# Properties predicted by machine learning for known or invented materials

* cubic Mg3P2 (110) on top of trigonal BaMg2Sb2 (0001): ML-r2SCAN+rVV10 (remark: this method failed a lab check) ideal work of separation (W_sep) 0.94 J/m2
* amorphous SiO2/HfO2 with an oxide layer of 50% B and 50% V: ML-DFT-r2SCAN (remark: a learned potential made the glass; this method failed a lab check; the HfO2 is largely crystalline) ΔVt -0.195 V
* BiAgCuBaSb (P4/nmm): ML-r2SCAN+rVV10 predicted E_g 0.00 eV
* Ba2Mg4O9 (C2/c), (110) surface plane, from the bulk band edges: ML-r2SCAN+U IP 4.60 eV
* Y5Bi4Sn (Immm): ML-DFT-r2SCAN shear elastic modulus 32.6 GPa
* Al0.875Ga0.125As/Hg0.25Zn0.5Mg0.25S on GaAs(001): ML-HSE06+SOC (remark: this method failed a lab check) conduction band lineup (Hg0.25Zn0.5Mg0.25S measured from Al0.875Ga0.125As) -0.59 eV
* hexagonal LiPd (0001) deposited on tetragonal AlGaAs2 (100) [zincblende (110)]: ML-r2SCAN+rVV10 with HSE06 band edges (remark: this method failed a lab check) n-type barrier height 0.90 eV
* Ac2B2MoW2O15 (C222): ML-r2SCAN+U B_0 85 GPa
* a-Ga57Si6Te37: ML-DFT-HSE06 (remark: a learned potential made the glass) predicted E_g excluding tail states 1.70 eV
* HfCu2K2Te4 (P4_2/mcm): ML-DFT-HSE06 predicted E_g 2.02 eV
* GaY3S6 (R3), (11-23) surface plane, from the bulk band edges: ML-DFT-HSE06 IP 6.67 eV
* BeTe (110) contacted by YAg: ML-DFT-r2SCAN γ_int -1.01 J/m2